Estimates, from a fitted model

Table. ML-estimated band gap [eV].
Zn0.4S0.55Co0.45P0.6: 0.79
Li0.8Cd0.3Sn1.7Ga0.2N3: 1.9
RbNa0.05HfAg0.95Te3: 0.71
Al2ZnCd4Te8: 2.0
NaCa2GaO4: 5.0
Rb2CdSi3S8: 3.7
Bi2Te0.85S2.15: 0.38
Ba1.9Sr0.1Ce3Si3O12F: 3.8
NaSnSb: 0.38
Mn2CdCoTe3Se: 1.3
NbAsO3.98S0.02: 3.0
Na10S17Sn4Zn4: 2.7
EuAgSbSe3: 1.3
In3SbSe3: 1.0
Sb2S2.4Se0.6: 1.5
Ga0.9NSc0.1: 3.5
RbYSiS4: 3.6
AsCS3Br0.25I0.75NF6: 2.8
Cu0.7InZn0.3Se2: 1.3
Ca6Er3Cr3Co4O21: 1.8
Bi0.4Y0.6VO4: 2.7
Al0.85Ga0.15N: 5.5
VTb0.14Bi0.86O4: 2.7
Na2Ni3S4 (Fmmm, no. 69): 1.0
Bi4Ca7Te5.2Se7.8: 0.76
Li2SiTe3: 1.8
Rb3CeFe3Te3Cl18: 2.1
AgCu3TiSe3.3Te0.7: 1.2
AgHg2AlSe4: 1.0
Sc0.998Ca0.002TaO4: 5.1
Na3AlSb2: 1.1
Ga2SiS5: 3.5